According to ML-r²SCAN+rVV10, C9H14RbF3O3S (space group P-1) has an energy of formation of -0.59 eV/atom.

According to ML-DFT-r2SCAN, TiNb4Bi3As3O24 (space group Amm2) has an energy of formation of -2.12 eV/atom.

At the ML-DFT-r2SCAN level, UO2(SO4) (space group C2/c) shows an energy of formation of -2.37 eV/atom.

At the ML-HSE06+D3 level, LaSI (space group Pbca) shows an energy of formation of -2.18 eV/atom.

According to ML-DFT-r2SCAN, Y15Co6BiSb2 (space group I4/mcm) has an energy of formation of -0.41 eV/atom.

According to ML-DFT-r2SCAN, Y4Ag7Ge6 (space group Im-3m) has an energy of formation of -0.45 eV/atom.

At the ML-DFT-r2SCAN level, FeCo3Sn3Ir2Ru3 (space group Pmmm) shows an energy of formation of -0.01 eV/atom.

At the ML-DFT-r2SCAN level, BaPt2Ge (space group Pmmn) shows an energy of formation of -0.86 eV/atom.